Rough figures, taken from calculations and perturbed at random

Within approximate HSE06, O on the N sublattice and a vacancy left by a missing N atom on neighbouring sites in wurtzite AlN is found to have a binding energy evaluated at mid-gap of -0.4 eV.
Within approximate HSE06, Al on Zr's site next to Ta on Zr's site in m-ZrO2 is found to have a +1/0 level relative to the VBM of 0.22 eV.
Within approximate HSE06, the Ga vacancy beside Sn on the Ga site in β-Ga2O3 (C2/m) (remark: Sn_Ga–v_Ga can rearrange into a lower defect) is found to have a location of ε(0/-2) above the valence band edge of 1.13 eV.
Hf on La's site next to Y on La's site in hexagonal La2O3 was studied in approximate HSE06, where its charge-conserving binding energy for Hf_La(+1) + Y_La(0) → Hf_La–Y_La(+1) equals 0.15 eV.
Within approximate HSE06, the V_O-V_O pair in orthorhombic Si2N2O is found to have a reaction energy gain for v_O(0) + v_O(0) → v_O–v_O(0) of -0.17 eV.
Li_i in the +1 charge state in ZnO (wurtzite) was studied in approximate HSE06, where its migration barrier (along [0 0 1]) equals 0.29 eV.
Ca_int carrying total charge +2 in anatase TiO2 was studied in approximate HSE06, where its rate-limiting migration barrier (in all three dimensions) equals 1.26 eV.
Interstitial S in the 0 charge state in Si (diamond-cubic) was studied in approximate r2SCAN, where its long-range migration barrier (in all three dimensions) equals 1.22 eV.
The nearest-neighbour pair of Sc on the Si sublattice and Sc on the Si sublattice in 4H-SiC was studied in approximate HSE06 (remark: at or just beyond a band edge in HSE06), where its transition level above valence band (+1/0) equals -0.02 eV.
Within approximate r2SCAN, the W_Al-V_Al pair in fcc Al is found to have an energy barrier for diffusion (excluding formation) (in all three dimensions) of 2.44 eV.
Within approximate HSE06, Cu at an interstitial site next to a single C atom replacing Si in quartz (SiO2) (P3221) (remark: C_Si–Cu_i(-2) can rearrange into a lower defect; the host may rearrange around C_Si–Cu_i(-2); some electrons of C_Si–Cu_i(-2) may be the host's own; C_Si–Cu_i(-3) can rearrange into a lower defect; the host may rearrange around C_Si–Cu_i(-3); some electrons of C_Si–Cu_i(-3) may be the host's own; C_Si–Cu_i(-3) may not be converged; C_Si–Cu_i can rearrange into a lower defect) is found to have a E(-2/-3) − E_VBM of 8.1 eV.
Zr(i) carrying total charge +1 in ZnTe (F-43m) (zinc-blende, unpaired electrons: 3) was studied in approximate HSE06 (remark: The search reached its limit of time before it had tried every likely hop, so a lower path is likelier than usual; If the spin changes on the way, to 1 unpaired electrons, the barrier in r2SCAN could be as low as 1.38 eV), where its migration barrier (in all three dimensions) equals 1.81 eV.
Within approximate HSE06, Ga on the Al site next to Hf in place of one Al atom in α-Al2O3 (remark: some electrons of Ga_Al–Hf_Al(-3) may be the host's own; some electrons of Ga_Al(-2) may be the host's own; some electrons of Hf_Al(-2) may be the host's own) is found to have a binding energy when E_F lies at the conduction band's bottom of 0.9 eV.
Within approximate HSE06, a vacancy left by a missing O atom with S at a site normally held by O as its nearest neighbour in monoclinic HfO2 (remark: a level of S_O–v_O may be missing) is found to have a transition level above valence band (0/-2) of 4.98 eV.
The first-neighbour pair formed by an empty S lattice site and an interstitial H atom in 2H-MoS2 was studied in approximate HSE06, where its binding energy (positive if they attract) (between neutral defects) equals 1.98 eV.
P at a site normally held by Se and the P-on-Se substitution side by side in 2H-WSe2 was studied in approximate HSE06 (remark: P_Se–P_Se(-2) has its parts in two layers), where its energy released by the reaction P_Se(-1) + P_Se(-1) → P_Se–P_Se(-2) equals -0.33 eV.
A single Ge atom replacing C and S at a site normally held by C on neighbouring sites in diamond was studied in approximate HSE06, where its ε(+1/0) above the valence band maximum equals 3.73 eV.
Within approximate r2SCAN, vacancy-mediated As diffusion in InP (F-43m) (zinc-blende, on P's site, paired with a vacancy of P, charge +1) is found to have a diffusion barrier (in all three dimensions) of 2.28 eV.
A complex of Nb on the Sn site and a Zn_Sn substitution in rutile SnO2 was studied in approximate HSE06, where its equilibrium binding energy at the conduction band's bottom equals 1.36 eV.
Within approximate HSE06, O on S's site next to a vacancy of W in bulk 2H-WS2 is found to have an energy gain upon O_S(0) + v_W(-1) → O_S–v_W(-1) of 0.41 eV.
Within approximate r2SCAN, the Ru interstitial carrying total charge +1 in tetragonal SrTiO3 (unpaired electrons: 1) (remark: The search reached its limit of time before it had tried every likely hop, so a lower path is likelier than usual; The lowest form's or the saddle's largest moves, in the smaller cell and then in HSE06, add up to over 0.8 Å, so HSE06's value is less sure) is found to have a kinetic barrier to long-range diffusion (in all three dimensions) of 1.88 eV.
Al on Ge's site next to N on O's site in rutile GeO2 (P42/mnm) was studied in approximate HSE06 (remark: Al_Ge–N_O(+4) may not be converged; the host may rearrange around N_O(+4)), where its binding energy (positive if they attract) (Al_Ge(0) + N_O(+4) → Al_Ge–N_O(+4)) equals 4.03 eV.
Within approximate HSE06, the C-on-N substitution and the H_i defect side by side in cubic BN is found to have a binding energy (positive if they attract) (C_N(-1) + H_i(+1) → C_N–H_i(0)) of 2.28 eV.
One Al atom in place of a host Si atom adjacent to N on the O sublattice in zircon, ZrSiO4 was studied in approximate HSE06 (remark: Al_Si–N_O(+4) has rearranged away from the named sites), where its transition level for +4/+3 relative to the VBM equals 1.85 eV.
Ag on Cd's site next to interstitial H in zinc-blende CdTe was studied in approximate HSE06, where its binding energy with the Fermi level at the conduction band's bottom equals 0.08 eV.
Within approximate HSE06, a nearest-neighbor pair of substitutional Al on the Ge sublattice and Al in place of one Ge atom in germanium (remark: Al_Ge–Al_Ge(0) may not be converged) is found to have an energy gain upon Al_Ge(-1) + Al_Ge(-1) + 2 h⁺ → Al_Ge–Al_Ge(0) of -0.58 eV.
The N_O-V_Al pair in rhombohedral LaAlO3 was studied in approximate HSE06, where its complex binding energy, N_O(+3) + v_Al(-2) → N_O–v_Al(+1) equals 5.88 eV.
A vacant In site and Si at a site normally held by In side by side in bixbyite In2O3 was studied in approximate HSE06 (remark: the host may rearrange around Si_In–v_In(+3); the host may rearrange around Si_In–v_In(+2)), where its +3/+2 charge-state transition energy above the VBM equals 0.56 eV.
Te substituting for P adjacent to a vacant P site in zinc-blende GaP (F-43m) was studied in approximate HSE06 (remark: Te_P–v_P can rearrange into a lower defect; v_P(-3) can rearrange into a lower defect; v_P can rearrange into a lower defect; a lower state of v_P(-3) may be missing), where its binding energy when E_F lies at the conduction band's bottom equals 0.5 eV.
N on O's site next to a vacancy of O in MgO (Fm-3m) was studied in approximate HSE06, where its energy of the 0/-1 transition above the valence band top equals 3.73 eV.
Substitutional Li on the Ga site and the Si_Ga substitutional defect side by side in alpha-GaN was studied in approximate HSE06, where its charge-conserving binding energy for Li_Ga(0) + Si_Ga(+1) → Li_Ga–Si_Ga(+1) equals 0.3 eV.
The Mg-on-Hf substitution adjacent to a single Sc atom replacing Hf in HfZrO4 (Pc) (an ordered alloy) was studied in approximate HSE06 (remark: the host may rearrange around Mg_Hf–Sc_Hf(+2); the host may rearrange around Mg_Hf(+1); a lower state of Mg_Hf(+1) may be missing; the host may rearrange around Sc_Hf(+1)), where its reaction energy gain for Mg_Hf(+1) + Sc_Hf(+1) → Mg_Hf–Sc_Hf(+2) equals 0.97 eV.